# ML estimates for materials that may not exist (not simulated directly)

| formula | symmetry | method | estimated band gap [eV] |
|---|---|---|---|
| CuOs | Cmcm | ML-r2SCAN | 0.00 |
| Ba2HfZrSe6 | Fm-3m | ML-r2SCAN+rVV10 | 0.41 |